# A fitted model's guesses for known or invented materials (not first-principles results)

crystal  space group  system  theory  ionization potential [eV]
octalithium silicate (Li$_8$SiO$_6$)  P6$_3$cm  (21-30) face, from the bulk band edges  ML-r2SCAN  5.02
sodium lanthanum oxide (NaLaO$_2$)  I4$_1$/amd  (101) face, from the bulk band edges  ML-r2SCAN  4.44
CaCu(SeO$_4$)$_2$  P-1  (001) face, from the bulk band edges  ML-r2SCAN  7.99
rubidium tetrathiotungstate (Rb$_2$WS$_4$)  Pnma  (101) face, from the bulk band edges  ML-r2SCAN+rVV10  5.54
MgZn$_7$In$_8$As$_8$Se$_8$  P-1  (01-1) face, from the bulk band edges  ML-HSE06  5.47
Li5NiOF5  P4/mmm  (113) surface, from the bulk band edges  ML-r2SCAN+U  5.08
AgZn$_2$GaS$_4$  I-42m  (110) face, from the bulk band edges  ML-r2SCAN  6.15
BaMoO4  I41/a  (110) surface, from the bulk band edges  ML-r2SCAN  7.46